Output of a DFT surrogate for materials that may not exist (not first-principles results)

We ran ML-r²SCAN on orthorhombic Ti3Ta2H6 (Cmmm) and found that its ω_p,min is 3.5 eV. When orthorhombic LaYCuSn2Au3 (Pnma) is calculated with ML-r²SCAN, the ω_p,min is 2.4 eV. We ran ML-r²SCAN on tetragonal CaSc5Zn4 (P4/mmm) and found that its ω_p,min is 1.9 eV. We ran ML-r²SCAN on tetragonal LaRh4Ge2 (P42/mnm) and found that its ω_p,min is 2.7 eV. We ran ML-r²SCAN+rVV10 on tetragonal ReOsGaGe2 (I4mm) and found that its ω_p,min is 1.4 eV. When hexagonal LaYGe3 (P63/mmc) is calculated with ML-r²SCAN, the ω_p,min is 3.0 eV. We ran ML-r²SCAN on tetragonal Ti2PdPtNi2Al2 (P-4m2) and found that its ω_p,min is 3.7 eV. We ran ML-r²SCAN on Mo2ScIr9 (P2/m) and found that its ω_p,min is 4.0 eV. We ran ML-r²SCAN on monoclinic Ca5Mg7P2Pd5Rh2 (C2/m) and found that its ω_p,min is 2.4 eV. When tetragonal CrPdPt2 (P4/mmm) is calculated with ML-r²SCAN, the ω_p,min is 5.1 eV. We ran ML-r²SCAN on monoclinic CrRuIr4 (C2/m) and found that its ω_p,min is 4.5 eV. We ran ML-r²SCAN on monoclinic La2Sc4Al3C3 (C2/c) and found that its ω_p,min is 1.1 eV. We ran ML-r²SCAN on ScFe2Ir4Zn (R-3m) and found that its ω_p,min is 3.7 eV. When tetragonal LaNiRu2B (P4/mmm) is calculated with ML-r²SCAN, the ω_p,min is 3.5 eV. When Ba3Zr3Sc6In2Pt5 (P4/mmm) is calculated with ML-r²SCAN, the ω_p,min is 1.0 eV. We ran ML-r²SCAN on hexagonal Mg2IrGa3 (P63/mmc) and found that its ω_p,min is 4.6 eV. We ran ML-r²SCAN on ScCu4Ga8 (I4/mmm) and found that its ω_p,min is 5.0 eV. When hexagonal Y3Ti3Rh9Si2 (P-62m) is calculated with ML-r²SCAN, the ω_p,min is 1.3 eV. We ran ML-r²SCAN+rVV10 on tetragonal TlCu4Sb2TeS8 (P-42m) and found that its ω_p,min is 0.9 eV. When MgCaSb (I4/mmm) is calculated with ML-r²SCAN, the ω_p,min is 0.8 eV. When SrNi4Al6 (P-6m2) is calculated with ML-r²SCAN, the ω_p,min is 3.4 eV. We ran ML-r²SCAN+rVV10 on monoclinic PdMn2Se2O4 (C2/m) and found that its ω_p,min is 0.5 eV. When tetragonal VMnNi2 (P4/mmm) is calculated with ML-r²SCAN, the ω_p,min is 3.6 eV. We ran ML-r²SCAN on triclinic Hf5Mg2MoN9 (P-1) and found that its ω_p,min is 0.8 eV. When monoclinic La2FeSi2 (C2/m) is calculated with ML-r²SCAN, the ω_p,min is 0.8 eV. We ran ML-r²SCAN on tetragonal Li2CuSiS4 (I-4) and found that its ω_p,min is 1.5 eV. When tetragonal Sr2Pt7AlTe3 (I-4m2) is calculated with ML-r²SCAN, the ω_p,min is 0.9 eV. When orthorhombic Nb5B6 (Aem2) is calculated with ML-r²SCAN, the ω_p,min is 4.5 eV. We ran ML-r²SCAN on tetragonal Y3Hf3ZrIr (I4/mmm) and found that its ω_p,min is 2.0 eV. When monoclinic SrPuMgCuTe4 (P21/m) is calculated with ML-r²SCAN+rVV10, the ω_p,min is 0.1 eV. We ran ML-r²SCAN on trigonal scandium digermanide (ScGe2) (P-3m1) and found that its ω_p,min is 4.9 eV. We ran ML-r²SCAN on tetragonal V2CrPt9 (P4/mmm) and found that its ω_p,min is 3.2 eV.